CsZn₄Ga₃O₉ in P1, Ga_Zn + Zn_Ga antisite pair, charge: 0 by ML-DFT-r2SCAN -> close anti-site pair energy 0.27 eV
V₃Al₄Ta₂Y₁₈ in P-1, Ta–V antisite pair, charge: 0 by ML-r2SCAN+U -> close anti-site pair energy 0.09 eV
PrZn2 in Imma, Pr and Zn on each other's sites, charge: 0 by ML-DFT-r2SCAN -> close anti-site pair energy 2.14 eV
PtCdAg₂Se₄ in I-42m, Ag_Cd + Cd_Ag antisite pair, charge: 0 by ML-r2SCAN+rVV10 -> close anti-site pair energy 0.00 eV
GaTb₃O₆ in Cmc2₁, Ga_Tb + Tb_Ga antisite pair, charge: 0 by ML-DFT-r2SCAN -> close anti-site pair energy 2.59 eV
Ti₂Mn₂Y in Fddd, Ti_Mn + Mn_Ti antisite pair, charge: 0 by ML-DFT-r2SCAN -> close anti-site pair energy 0.23 eV
Pd₃Ti in Pm-3m, Pd_Ti + Ti_Pd antisite pair, charge: 0 by ML-DFT-r2SCAN -> close anti-site pair energy 1.29 eV
CuV₃Ti₈Sb₈ in P2/m, Cu_Ti + Ti_Cu antisite pair, charge: 0 by ML-r2SCAN+rVV10 -> close anti-site pair energy 1.01 eV